Task: estimate the ML-r²SCAN+rVV10 result for Sr2SeF2 (space group P-3m1).
Answer: cohesive energy (E$_{coh}$) 5.1 eV per atom

Q: What does ML-r2SCAN give for Ni$_2$SbZn (space group P3$_1$21)?
A: The cohesive energy (E$_{coh}$) is 3.5 eV per atom.

Q: What does ML-r2SCAN give for B$_4$CCo$_{10}$Y$_2$Zr (space group Pmn2$_1$)?
A: The cohesive energy (E$_{coh}$) is 5.5 eV per atom.

Q: What does ML-r2SCAN give for Mg2Mn5GeSi2 (space group P4/mbm)?
A: The cohesive energy (E$_{coh}$) is 3.5 eV per atom.

Task: estimate the ML-r²SCAN+rVV10 result for As$_4$Li$_3$Na$_4$ (space group Immm).
Answer: cohesive energy (E$_{coh}$) 2.6 eV per atom

Q: What does ML-r2SCAN give for Ag$_4$AuNi$_5$PdTa (space group C2/m)?
A: The cohesive energy (E$_{coh}$) is 4.1 eV per atom.

Q: What does ML-r²SCAN+rVV10 give for Fr$_3$H$_2$I (space group P$\bar{3}$m1)?
A: The cohesive energy (E$_{coh}$) is 2.2 eV per atom.

Task: estimate the ML-r²SCAN+rVV10 result for Al$_2$P$_4$SnZn (space group I$\bar{4}$).
Answer: cohesive energy (E$_{coh}$) 3.8 eV per atom

Q: What does ML-r2SCAN give for AgAs$_2$O$_7$Y (space group C2/c)?
A: The cohesive energy (E$_{coh}$) is 4.8 eV per atom.

Q: What does ML-r2SCAN give for InSn2TeSe2 (space group Imm2)?
A: The cohesive energy (E$_{coh}$) is 3.1 eV per atom.

Q: What does ML-r2SCAN give for Co$_{20}$Ga$_{15}$Hf$_{14}$Mg$_6$Zn$_4$ (space group Cm)?
A: The cohesive energy (E$_{coh}$) is 4.4 eV per atom.

Task: estimate the ML-r²SCAN+rVV10 result for Cu$_2$SSe$_2$Si (space group Cmc2$_1$).
Answer: cohesive energy (E$_{coh}$) 4.0 eV per atom

Q: What does ML-r²SCAN+rVV10 give for LiNSr (space group P4/mmm)?
A: The cohesive energy (E$_{coh}$) is 3.4 eV per atom.

Task: estimate the ML-r2SCAN result for PtZrAs (space group P4/nmm).
Answer: cohesive energy (E$_{coh}$) 5.7 eV per atom

Q: What does ML-r2SCAN give for IrSe$_2$Zn$_2$ (space group Ibam)?
A: The cohesive energy (E$_{coh}$) is 3.3 eV per atom.

Q: What does ML-r2SCAN give for AlCa$_2$O$_6$Ta (space group P2$_1$/m)?
A: The cohesive energy (E$_{coh}$) is 6.6 eV per atom.

Task: estimate the ML-r2SCAN result for CaNi$_{17}$Y (space group R3m).
Answer: cohesive energy (E$_{coh}$) 4.6 eV per atom

Q: What does ML-r2SCAN give for Al$_9$Rh$_2$Y (space group I4$_1$/amd)?
A: The cohesive energy (E$_{coh}$) is 4.6 eV per atom.

Q: What does ML-r2SCAN give for Cu$_5$Ge$_4$Si$_6$Sr$_4$Ta$_{15}$ (space group C2/m)?
A: The cohesive energy (E$_{coh}$) is 6.0 eV per atom.

Task: estimate the ML-r2SCAN result for BaSrMgWS6 (space group F-43m).
Answer: cohesive energy (E$_{coh}$) 4.5 eV per atom

Q: What does ML-r²SCAN+rVV10 give for Cl$_6$Li$_3$Y (space group P6$_3$/mcm)?
A: The cohesive energy (E$_{coh}$) is 4.0 eV per atom.

Task: estimate the ML-r²SCAN+rVV10 result for AsPdSe$_4$ (space group P2/m).
Answer: cohesive energy (E$_{coh}$) 3.2 eV per atom

Task: estimate the ML-r²SCAN+rVV10 result for AcN$_2$Th$_2$ (space group P2$_1$/m).
Answer: cohesive energy (E$_{coh}$) 6.5 eV per atom

Q: What does ML-r2SCAN give for SbSn$_8$ (space group I4/mmm)?
A: The cohesive energy (E$_{coh}$) is 3.0 eV per atom.

Q: What does ML-r²SCAN+rVV10 give for Au$_5$Fe$_2$Ge$_3$ (space group Pm)?
A: The cohesive energy (E$_{coh}$) is 4.0 eV per atom.

Q: What does ML-r2SCAN give for Cu$_2$Ir$_2$La$_2$SnZn$_3$ (space group C2)?
A: The cohesive energy (E$_{coh}$) is 4.2 eV per atom.

Q: What does ML-r2SCAN give for Cu$_2$Hf$_3$Ir$_3$Sc$_2$Sn$_2$Zn$_3$ (space group R3m)?
A: The cohesive energy (E$_{coh}$) is 5.1 eV per atom.

Q: What does ML-r2SCAN give for Ca$_2$O$_5$Tm$_2$ (space group Cc)?
A: The cohesive energy (E$_{coh}$) is 6.6 eV per atom.

Q: What does ML-r2SCAN give for Zn2PtO4 (space group Cmmm)?
A: The cohesive energy (E$_{coh}$) is 4.0 eV per atom.

Q: What does ML-r2SCAN give for CoGeZn (space group P4/nmm)?
A: The cohesive energy (E$_{coh}$) is 3.4 eV per atom.

Q: What does ML-r2SCAN give for AuTa (space group P2$_1$/m)?
A: The cohesive energy (E$_{coh}$) is 5.8 eV per atom.

Task: estimate the ML-r2SCAN result for Ba$_5$Pd$_2$Y (space group I4/mcm).
Answer: cohesive energy (E$_{coh}$) 3.1 eV per atom